These notes report only estimates from a machine-learned model of what the named methods would give, not calculations or measurements. Some random noise has been added.

The entry for Bi on the Si sublattice at the boundary between Si(111) and a film of PtGe (remark: an idealized interface) records the ML-r2SCAN segregation energy per dopant atom as -0.73 eV.
Question: For a substitutional Ga atom at the amorphous Zr0.9Y0.1O1.95/Si(001) interface (remark: an idealized interface; a learned potential made the glass), what is the segregation energy (energy change on moving the dopant from inside the semiconductor to its most stable interface site) in ML-r2SCAN? Answer: 0.1 eV.
For the PtGe (MnP type)/Si(111) interface with the Zn interstitial (remark: an idealized interface), we find the ML-r2SCAN solute segregation energy (energy with the dopant at its preferred interface site less that with it in the semiconductor) to be about -2.05 eV.
In this work, the interfacial segregation energy for interstitial Al sitting between the IrO2 film and the Si(111) surface (remark: an idealized interface) at the ML-r2SCAN level is about -4.24 eV.
For a system consisting of the RhO2 (relaxed from COD 1538934)/Si(110) heterointerface hosting substitutional Te (remark: an idealized interface), the ML-r2SCAN segregation energy per atom (most stable interface position minus a position inside the semiconductor) is -3.76 eV.
According to ML-r2SCAN, the bulk-to-interface transfer energy (dopant energy at the best interface site minus that in the semiconductor) for Ga on Si(110) with Te on a host lattice site at the interface (remark: an idealized interface) equals -2.5 eV.
The ML-r2SCAN result for the segregation energy per dopant atom of interstitial S where amorphous Al0.6Si0.4O1.7 meets Si(001) (remark: an idealized interface; a learned potential made the glass) is about -2.44 eV.
